Output of a DFT surrogate for materials that may not exist (not first-principles results)

With ML-DFT-r2SCAN, we obtain for YTeO4Cl in C2/m an electron effective mass of 0.99 electron masses.
With ML-DFT-r2SCAN, we obtain for the (11-23) surface of CeZnAsN in R-3m (from the bulk band edges) an ionization energy of 4.31 eV.
With ML-DFT-r2SCAN, we obtain for SrMgAs4Pd2N12 in P21 an electronic permittivity of 5.75.
With ML-DFT-r2SCAN, we obtain for KLi3TmAgF9 in P21/c a formation energy of -3.13 eV per atom.
Calculations on Hf2GeN4 in Fd-3m with ML-DFT-r2SCAN yield a bulk modulus of 226 GPa.
Calculations on a Sb-on-Te substitution in AgZn2AlTe4 in I-42m with ML-r²SCAN+rVV10 with HSE06 band edges (remark: further charges may be stable) yield a transition level above valence band (0/-1) of 0.53 eV.
With ML-r²SCAN+U, we obtain for BaTl2(P2O7)2 in Pnn2 a hole mass of 7.6 m_e.
With ML-DFT-HSE06, we obtain for NaCaScGeO5 in Cmme (remark: without LO-TO splitting) a highest zone-center phonon of 834 cm⁻¹.